Please note that all values here are machine-learned estimates of the indicated method's results, not actual calculations or measurements. Some random noise has been added.

Modelling interstitial Fe next to substitutional Sr on the Si site in silicon with surrogate HSE06, one finds that the binding energy (cost of moving the two defects far apart, all species neutral) is 2.4 eV.
According to surrogate HSE06, the interstitial trapping energy for Si containing an extra Mo atom between lattice sites attached to a dopant-vacancy complex of composition Se3V (remark: all defects neutral) equals about 1.4 eV.
Based on surrogate HSE06, the neutral-pair binding energy for a single F interstitial in the first coordination shell of one Re atom in place of a host Si atom in SiGe is estimated at 1.2 eV.
As for Si (Fd-3m) containing an extra Fe atom between lattice sites attached to the SeV cluster, the capture energy (drop in energy on adding one neutral interstitial to the neutral cluster) with surrogate HSE06 comes out at 3.53 eV.
In the case of a single As atom replacing Si and one Re atom in place of a host Si atom side by side in SiGe (F-43m), the binding energy (neutral pair relative to its separate neutral parts, positive if bound) from surrogate HSE06 is 1.5 eV.
Surrogate HSE06 predicts the binding energy (separated minus paired, all defects neutral) for substitutional In on the Ge site as a nearest neighbour of Al on the Si sublattice in SiGe, ordered as zinc blende (the real alloy is random) to be -0.02 eV.
In this work, the pair stabilization energy (energy saved by combining two neutral defects into a neutral complex) for a defect pair in germanium with an extra Zr atom between lattice sites next to substitutional Ru on the Ge site at the surrogate HSE06 level is 2.5 eV.
Evaluating the pair binding energy (energy of the isolated neutral defects minus that of the neutral pair) for the nearest-neighbour pair of the Ag interstitial and a single Li atom replacing Si in SiGe (F-43m) with surrogate HSE06 gives 3.1 eV.
With the surrogate HSE06 functional, the defect-defect binding energy for one P atom in place of a host Si atom and Ag substituting for Ge in adjacent positions in the SiGe, ordered as zinc blende (the real alloy is random) lattice (remark: all defects neutral) works out to 1.8 eV.
Method: surrogate HSE06; property: total binding energy (fully separated minus clustered, neutral charge states throughout); structure: a complex of one vacancy and two Sn and two Bi on adjoining lattice sites in Ge (Fd-3m); value: 4.4 eV.
